Estimates, from a fitted model

# ML-estimated lattice constant a [Å]; ML-estimated Debye temperature Θ_D [K]; ML-estimated formation enthalpy [eV per atom]; ML-estimated bulk modulus B [GPa]; ML-estimated volume per atom [Å³]
cubic Cd₀.₁Zn₀.₉Se (F4̄3m) 5.998 260 -0.8 62 23.2
cubic Si₇Sb₈Ru₉ (Fm3̄m) 6.200 360 -0.37 148 17.13
hexagonal PbZnHf (P6₃/mmc) 4.558 230 -0.22 91 20.3
tetragonal Mn₃Br₂ (P4/mbm) 4.991 210 -0.63 27.6 21.6
tetragonal NdBr₂ (I4/mmm) 4.391 160 -2.0 22.9 32.0
rhombohedral Nb₅.₃₆Ni₇.₆₄ (R3̄m) 4.339 390 -0.25 207 13.55
Ca12Zn17O29 (F-43m) 5.041 430 -2.4 109 13.13
tetragonal PdMnP (P4/nmm) 5.561 270 -0.55 110 14.51
tetragonal CeAsTe (P4/nmm) 4.472 230 -1.4 65 27.3
cubic LaB₅.₇C₀.₀₂₃₂N₀.₀₀₅₈ (Pm3̄m) 4.205 740 -0.56 173 10.35
rhombohedral PrZnO₂ (R3̄m) 4.172 330 -2.8 117 14.85
hexagonal Nb₁.₁₅Sn₀.₅Ni₀.₅Mn₀.₈₅C (P6₃/mmc) 3.320 400 -0.37 180 13.16
tetragonal FeAsK₂ (I4/mmm) 4.988 190 -0.34 21.7 29.7
trigonal MgSi₂Ga₂ (P3̄m1) 4.106 350 -0.10 64 19.17
cubic Be₃Zn₂Na₂F₁₂ (P2₁3) 9.03 390 -3.2 44.5 11.65
La4Pb2O (Fd-3m) 6.93 180 -1.4 63 29.5